Values estimated by a neural network

Si₃Te₅Se in #14 (temperature: 300) was studied in ML-DFT (r2SCAN), where its lattice contribution to the thermal conductivity at 300 K (directional average, single isotope per element, r2SCAN + BTE) equals 0.7 W m-1 K-1. Pd at infinite dilution in Fe in #141 was studied in ML-DFT (r2SCAN), where its enthalpy of solution from the pure element equals 0.4 eV. Sc₂B₃C in #44 was studied in ML-DFT (r2SCAN), where its modulus of rigidity equals 184 GPa. Within ML-r2SCAN+rVV10 with HSE06 band edges, C2/c Pd5B2(100) on Pnma SrZrO3(101), fit 2 (remark: this method failed a lab check) is found to have an electron barrier height of 2.0 eV. Al₃Rh₅O₁₂ in #230 was studied in ML-G0W0 with spin-orbit coupling, where its predicted Eg equals 2.6 eV. A single Ge ↔ Ru site swap in BaRu₂Ge₂ in #139 (charge: 0) was studied in ML-DFT (r2SCAN), where its swap energy ΔE_swap for two nearby atoms equals 3.6 eV. Si(SeS₃)₂ in #14 was studied in ML-TASK, where its predicted Eg equals 2.5 eV. Within ML-DFT (r2SCAN), SrCN₂ in #166 is found to have a predicted Eg of 3.6 eV. La₄Au₂O₉ in #60 was studied in ML-DFT (r2SCAN), where its electron band mass equals 2.2 m0. a-La₀.₇Si₀.₃O₁.₆₅ on a 4H-SiC substrate was studied in ML-r2SCAN with hybrid band edges (remark: a learned potential made the glass; this method failed a lab check), where its conduction-band offset ΔEc (La₀.₇Si₀.₃O₁.₆₅ minus 4H-SiC) equals 1.2 eV. YRh₅Ge₂ in #71 was studied in ML-DFT (r2SCAN), where its unscreened plasma frequency equals 3.8 eV. glassy Al-Si-B-O (cation ratio Al:Si:B = 62:24:14) was studied in ML-r2SCAN+rVV10 (remark: a learned potential made the glass), where its mass density ρm equals 2.7 g/cc. Within ML-r2SCAN+rVV10, double-layer CoPS₃ (remark: this method failed a lab check) is found to have a work of separation of 0.29 J/m^2. Ca₂Pd₅Pt₂Bi in #127 was studied in ML-DFT (r2SCAN), where its unscreened plasma frequency equals 3.2 eV. Within ML-r2SCAN with HSE06 band edges, an oxygen-on-fluorine antisite (O_F) in BaWPoO₅F₂ in #1 (remark: further charges may be stable) is found to have a (+1/0) defect level above the top of the valence band of 1.0 eV. Within ML-DFT (r2SCAN), the (001) face of Ca₄RuGa in #15 is found to have a surface formation energy of 0.6 J/m^2. Ba₄FeTa₁₀O₃₀ in #115 was studied in ML-hybrid DFT (HSE06), where its electronic dielectric constant equals 4.4. The (001) face of Cu₄Zn₅Ga in #12 was studied in ML-DFT (r2SCAN), where its work function equals 4.4 eV. Ba₂MgAl₆ in #164 was studied in ML-DFT (r2SCAN), where its predicted Eg equals 0.0 eV. The (001) face of SnSe₂ in #12 (from the bulk band edges) was studied in ML-r2SCAN+rVV10, where its ionization potential equals 6.1 eV. The (101) face of CdNbO₃Cl in #62 (from the bulk band edges) was studied in ML-DFT (r2SCAN), where its ionization potential equals 8.3 eV. amorphous S93B7 oxynitride with 49% N was studied in ML-DFT (r2SCAN) (remark: a learned potential made the glass), where its static dielectric constant equals 6.8. A gallium-on-magnesium antisite (Ga_Mg) in AgMgGaTe₃ in #8 (at the allowed chemical potentials that minimize its formation energy) was studied in ML-r2SCAN+rVV10 with HSE06 band edges (remark: further charges may be stable), where its ΔHf (EF = E_VBM + Eg/2) equals 0.4 eV. The (210) face of Ra₂MoO₄ in #62 was studied in ML-r2SCAN+U+rVV10, where its surface formation energy equals 0.8 J/m^2.